Machine-learning estimates, not calculations

formula, system, method, remark, result
monoclinic HfO2, In_Hf substitution beside arsenic at an oxygen site, ML-estimated HSE06, shallow levels aren't counted, thermodynamic +6/+4 level above the valence band 1.02 eV
4H-SiC, Ag substituting for C and a single H interstitial side by side, ML-predicted HSE06, shallow levels aren't counted, E(+1/0) − E_VBM 0.86 eV